Rough figures, taken from calculations and perturbed at random

Task: estimate the approximate DFT-r2SCAN result for B migration by the interstitial mechanism in HfO2 [P21/c] (monoclinic, charge +3).
Answer: barrier to migration in the [0 0 1] direction 0.44 eV